RbEuF4 (space group P-6), ML-estimated a lattice parameter: 7.21 angstroms (RT)

Ni₀.₆₂Cu₀.₃₈Co₂S₄ (space group #227), ML-estimated a lattice parameter: 9.83 angstroms (RT)

Ba₀.₉₂Ni₄Sn₁₁.₃₉Sb₀.₆₁ (space group #204), ML-estimated a lattice parameter: 10.26 angstroms (RT)

Ge0.73Sn0.27N (space group R3m), ML-estimated a lattice parameter: 8.06 angstroms (RT)